Calculated results with some random noise added

[approximate HSE06] monoclinic HfO2 (P21/c), Al on Hf's site next to interstitial Cu: charge-state transition level (2+/3+) under the CBM = 5.72 eV
[approximate HSE06] bixbyite Y2O3, interstitial Mn diffusion, triply positive, unpaired electrons: 4 (remark: r2SCAN's barrier changed by -0.33 eV from the smaller supercell to the larger, so it may not be converged in the cell's size): ΔE_m for 3D migration = 1.13 eV
[approximate HSE06] beta-Ga2O3, Ca-vacancy pair (Ca_Ga–V_Ga) (remark: Ca_Ga–v_Ga(+3) can rearrange into a lower defect; the host may rearrange around Ca_Ga–v_Ga(+3); Ca_Ga–v_Ga(0) can rearrange into a lower defect; Ca_Ga–v_Ga can rearrange into a lower defect): charge-state transition level (0/3+) referenced to the VBM = 0 eV
[approximate HSE06] alpha-Al2O3 (R-3c, No. 167), Ga-H pair (Ga_Al–H_i): charge-state transition level (-/+) referenced to the VBM = 5.57 eV
[approximate HSE06] 2H-WSe2 (P6_3/mmc, No. 194), O-H pair (O_Se–H_i): pairing energy (> 0 is attractive) for (O_Se-H_i)⁰ from O_Se⁰ + H_i⁰ = -0.02 eV
[approximate HSE06] wurtzite AlN (P6_3mc, No. 186), Sc-Y pair (Sc_Al–Y_Al): pairing energy (> 0 is attractive) for (Sc_Al-Y_Al)⁺ from Sc_Al⁰ + Y_Al⁺ = -0.29 eV
[approximate HSE06] c-BAs, arsenic–boron divacancy (V_As–V_B) (remark: v_As–v_B can rearrange into a lower defect; v_As(-1) can rearrange into a lower defect): pairing energy (> 0 is attractive) for Fermi energy at the conduction band edge = 1.69 eV
[approximate HSE06] 4H-SiC, defect pair of vanadium on the Si site and a Si vacancy (remark: vanadium_Si–v_Si can rearrange into a lower defect): charge-state transition level (3-/2-) referenced to the VBM = 3.8 eV
[approximate HSE06] sinoite (Si2N2O), oxygen divacancy (V_O–V_O) (remark: v_O–v_O(+4) may not be converged): charge-state transition level (2+/4+) under the CBM = 6.5 eV
[approximate HSE06] hexagonal La2O3 (P-3m1), Si on La's site next to Zr on La's site: pairing energy (> 0 is attractive) for (Si_La-Zr_La)²⁺ from Si_La⁺ + Zr_La⁺ = 0.03 eV
[approximate HSE06] rock-salt MgO, interstitial Ar diffusion, net charge 0: ΔE_m for 3D migration = 0.44 eV
[approximate r2SCAN] wurtzite BeO, interstitial Ta diffusion, net charge +5 (remark: r2SCAN's barrier changed by +0.32 eV from the smaller supercell to the larger, so it may not be converged in the cell's size; In r2SCAN another form that isn't compact lies up to 0.2 eV below the one that the barrier counts from): migration energy for two-dimensional diffusion in the (0 0 1) plane = 2.31 eV
[approximate r2SCAN] diamond-cubic Si, interstitial Fe diffusion, net charge 0, unpaired electrons: 2: ΔE_m for 3D migration = 0.9 eV
[approximate HSE06] HfZrO4 (Pc, No. 7), Ga-vacancy pair (Ga_Hf–V_O), ordered alloy structure: pairing energy (> 0 is attractive) for (Ga_Hf-V_O)³⁻ from Ga_Hf⁻ + V_O²⁻ = 1.54 eV
[approximate HSE06] α-quartz SiO2 (P3221), C on Si's site next to P on Si's site: pairing energy (> 0 is attractive) for neutral defects = 0.81 eV
[approximate r2SCAN] zinc-blende ZnTe, interstitial Ti diffusion, doubly positive, unpaired electrons: 2: ΔE_m for 3D migration = 1.58 eV
[approximate HSE06] wurtzite GaN (P6_3mc, No. 186), C-Zn pair (C_N–Zn_Ga): pairing energy (> 0 is attractive) for neutral defects = 1.35 eV
[approximate HSE06] m-ZrO2, Sr-Y pair (Sr_Zr–Y_Zr) (remark: the host may rearrange around Sr_Zr–Y_Zr(0); the host may rearrange around Sr_Zr(0)): pairing energy (> 0 is attractive) for (Sr_Zr-Y_Zr)⁰ from Sr_Zr⁰ + Y_Zr⁰ = 0.53 eV
[approximate HSE06] alpha-SnO (P4/nmm, No. 129), In-vacancy pair (In_Sn–V_O): charge-state transition level (-/+) referenced to the VBM = 0.51 eV
[approximate HSE06] h-BN (P63/mmc), Be on B's site next to Mg on B's site (remark: Be_B–Mg_B(-1) has rearranged away from the named sites; Be_B–Mg_B(-2) has rearranged away from the named sites): charge-state transition level (2-/-) under the CBM = 3.09 eV
[approximate HSE06] cubic Sc2O3 (Ia-3), F on O's site next to Zr on Sc's site: pairing energy (> 0 is attractive) for Fermi energy at the conduction band edge = 0.16 eV
[approximate HSE06] wurtzite ZnO, Ga-Si pair (Ga_Zn–Si_Zn): pairing energy (> 0 is attractive) for (Ga_Zn-Si_Zn)³⁺ from Ga_Zn⁺ + Si_Zn²⁺ = -1.3 eV
[approximate HSE06] rhombohedral LaAlO3, Sr-vacancy pair (Sr_La–V_La) (remark: Sr_La–v_La(-2) has rearranged away from the named sites; the host may rearrange around Sr_La–v_La(-2)): charge-state transition level (3-/2-) referenced to the VBM = 1.15 eV
[approximate HSE06] zinc-blende AlAs, interstitial W diffusion, net charge 0 (remark: At the highest saddle the closed shell isn't the lowest electronic state; If the spin changes on the way, to 2 unpaired electrons, the barrier in r2SCAN could be as low as 2.65 eV): ΔE_m for 3D migration = 2.9 eV